| crystal | symmetry | case | functional | remark | result |
|---|---|---|---|---|---|
| TaGdO4 | C2/c, monoclinic | gadolinium self-interstitial | an ML model of the study of a defect (r2SCAN, against HSE06's band edges) | further charges may be stable | defect formation energy (DFE) with EF at the center of the band gap, under defect-favoring growth conditions 2.52 eV |
| Li2W2O7 | P-1 | Ni on Li's site, in the growth that favours it most | ML-r2SCAN with HSE06 band edges | further charges may be stable | formation energy (EF = Eg/2) -0.01 eV |
| Ca2Al2Ge2Te | R-3m | Ca vacancy, in the growth that favours it most | ML-r2SCAN+rVV10 with HSE06 band edges | further charges may be stable | formation energy (EF = Eg/2) 0.79 eV |
| Ag5RbTe3 | P4_2/mnm, tetragonal | strontium at the silver position, in the growth that favours it most | ML-r2SCAN+rVV10 with HSE06 band edges | further charges may be stable | formation energy (EF = Eg/2) 1.34 eV |